{"formula": "Y3SbTe2(123) slab", "sg": "Immm", "xc": "ML-vdW-DF-cx", "work function [eV]": 3.23}
{"formula": "Cr", "sg": "Im-3m", "case": "dilute Ta impurity", "xc": "ML-DFT-r2SCAN", "heat of solution from its element [eV]": 0.64}
{"formula": "interface of Mg0.1875Zn0.8125O with In0.1875Ga0.8125N on Al0.25Ga0.75N(0001)", "xc": "ML-HSE06+SOC", "remark": "this method failed a lab check", "electron barrier from the first layer into the second [eV]": -0.44}
{"formula": "LaPd3/Si(110) metal-semiconductor junction", "xc": "ML-r2SCAN with HSE06 band edges", "remark": "this method failed a lab check", "electron barrier [eV]": 0.59}
{"formula": "ScCu12As2N3O6(101) slab", "sg": "I4/mmm", "xc": "ML-r2SCAN+rVV10", "work function [eV]": 5.15}
{"formula": "Ca0.5Pb0.5SnO3/SrZrO3 on SrTiO3(001)", "xc": "an ML model of a dielectric-dependent hybrid+SOC", "remark": "this method failed a lab check", "hole barrier from the first layer into the second [eV]": 1.29}
{"formula": "CaF2(111)/HfSi2(010) interface", "xc": "ML-r2SCAN+rVV10", "remark": "this method failed a lab check", "work of separation [J/m²]": 1.09}
{"formula": "amorphous Hf0.88Ga0.12O1.94", "xc": "ML-r2SCAN with HSE06's shift", "remark": "a learned potential made the glass; this method failed a lab check", "estimated Tauc gap [eV]": 5.38}
{"formula": "AsSb", "sg": "Fmmm", "xc": "ML-r2SCAN+D4", "bulk modulus [GPa]": 32.6}
{"formula": "Ag2Ta3O8", "sg": "P21212", "xc": "ML-DFT-HSE06", "estimated band gap [eV]": 0.32}
{"formula": "Na2Ni6(CO3)7", "sg": "P321", "xc": "ML-DFT-HSE06", "estimated band gap [eV]": 4.90}
{"formula": "Zr3Pt3Sb4", "sg": "I-43d", "xc": "ML-DFT-r2SCAN", "remark": "without LO-TO splitting", "highest zone-center phonon [cm⁻¹]": 215}
{"formula": "Mg5As7", "sg": "Cm", "xc": "ML-r2SCAN+rVV10", "estimated band gap [eV]": 0.32}
{"formula": "PuMnH6", "sg": "R-3m", "xc": "ML-DFT-r2SCAN", "plasma frequency [eV]": 0.68}
{"formula": "La7Zr5N12", "sg": "Pm-3m", "xc": "ML-DFT-r2SCAN", "plasma frequency [eV]": 3.85}
{"formula": "MgBe3Se4", "sg": "P3m1", "xc": "ML-DFT-r2SCAN", "electronic permittivity by r2SCAN": 5.26}